Estimates, from a fitted model

Columns: ML-estimated melting temperature T_m [K]; ML-estimated shear modulus [gigapascals]; ML-estimated indentation hardness [gigapascals]; ML-estimated volume per atom [Å³ per atom]; ML-estimated formation enthalpy [eV/atom]
manganese ruthenium arsenide (Mn2RuAs) 1466 59 5.7 13.95 -0.27
calcium thulium molybdenum oxide (Ca0.999Tm0.001MoO4) 1766 39 3.68 12.99 -2.68
intermetallic CeSn2 1514 33 2.02 27.5 -0.68
Sr2PCl9 633 9 0.98 27.0 -1.87
Ba2SiSe4 1506 16 1.85 29.9 -1.70
intermetallic Sn0.98Pb0.02 480 19 0.76 28.6 -0.03
titanium indium germanide (TiInGe) (#62) 1405 55 4.03 18.28 -0.40
Nb0.15I0.85O2 807 21 3.60 16.29 -0.71
Ti3TaCl19 433 6.4 1.11 27.6 -1.59
Pr2Br3N 1270 19 2.04 26.9 -2.15
Br3 Hg1 Rb1 (#145) 611 7.9 0.407 35.5 -1.18
intermetallic NbRe2 2756 100 10.0 15.90 -0.11
rubidium tin fluoride (RbSn2F5) 653 13 1.25 19.09 -2.52
Rb3GeF7 931 13 1.44 17.28 -2.95
intermetallic CaAg5 1145 26 1.67 20.1 -0.16
intermetallic Gd2Li5 667 9 0.56 24.5 0.02
C2 Hg1 N2 O17 V6 1184 29 5.4 12.97 -1.89
Ce26Ru8In9 1098 22 2.52 28.0 -0.50
Ba14 Cl2 F12 H20 O2 Zn1 (#13) 1037 18 2.01 17.51 -2.13
manganese silicide (MnSi6) 1270 100 9.9 14.58 -0.10
cadmium aluminum oxide (Cd0.98Al0.02O) 1591 47 3.77 13.00 -1.37
Cd1 Ge1 Sr1 Te4 1064 14 1.67 33.1 -0.72
intermetallic Pb2Ag 605 12 0.90 25.4 0.05
niobium cobalt oxide (NbCo3O7) (#63) 1775 78 10.8 10.22 -1.79
Cl12 Se2 Sn1 358 5.2 0.68 28.9 -0.63
tantalum selenide (Ta2Se5) 1427 23 2.50 22.8 -0.78
thallium manganese chromium sulfide (TlMnCr4S8) 1495 36 4.18 18.76 -0.89
palladium platinum chloride (PdPtCl6) 614 13 1.79 22.7 -0.64
Sm26In9Fe8 (P4/mbm) 1077 24 3.00 27.0 -0.32
intermetallic Lu2Mg17 970 25 1.78 23.8 -0.05
strontium indium silver sulfide (SrInAg3S4) 1251 19 1.41 22.7 -0.81
Cl6 O11 W2 394 9 1.59 18.47 -0.84